Estimates, from a fitted model

For each compound: ML-estimated coefficient of thermal conductivity [W/mK]; ML-estimated formation enthalpy [eV/atom]; ML-estimated melting point [kelvins]; ML-estimated incompressibility [GPa]
Ca4ZrP4 | 2.46 -1.34 1846 57
Si<sub>2</sub>Os | 19.9 -0.39 1932 220
Zn<sub>0.84</sub>Be<sub>0.16</sub>Se | 4.67 -0.88 1630 69
Ta<sub>2</sub>Ag<sub>14</sub>As<sub>2</sub>PdSe<sub>18</sub> | 0.299 -0.27 953 40
CeOBiSe2 | 0.82 -1.80 1462 71
Bi<sub>4</sub>Se<sub>5</sub> | 6.6 -0.30 961 43
Sr<sub>3</sub>Pt<sub>2</sub>O<sub>7</sub> | 3.05 -2.02 1796 130
EuSe<sub>3</sub>B | 1.80 -1.09 1146 44
RbCaEuCl5 | 0.99 -2.63 968 22
Co<sub>3</sub>SbO<sub>7</sub> | 7.4 -1.38 1661 180
GaSiSe | 12.9 -0.59 1201 38
Mg<sub>0.8</sub>Mn<sub>0.2</sub>O | 10.1 -2.88 2355 160
Ca<sub>3</sub>AlSb<sub>3</sub> | 1.52 -0.95 1460 41
BeGeAs<sub>2</sub> | 37.1 -0.21 1392 78
As<sub>2</sub>PdO<sub>7</sub> | 10.9 -1.07 1060 90
Ge<sub>0.9</sub>Mn<sub>0.1</sub>O<sub>2</sub> | 9.7 -1.92 1364 100
Ca1.004Mg0.982Fe0.0104Co0.0006Mn0.003C2O6 | 5.6 -2.38 1311 100
Dy<sub>3</sub>WCl<sub>3</sub>O<sub>6</sub> | 1.60 -3.09 1716 120
Sr<sub>0.999</sub>La<sub>0.001</sub>F<sub>2.001</sub> | 7.6 -4.23 1759 70
Cu4S9Ta2 | 3.72 -0.69 1139 29
Zn0.8Be0.2Se | 5.0 -0.88 1637 71
Mn<sub>3</sub>Ge<sub>2</sub>Te<sub>6</sub> | 1.60 -0.34 958 28
As12Ru4Sm | 3.18 -0.48 1530 130
KEuO<sub>2</sub> | 4.19 -2.79 1907 80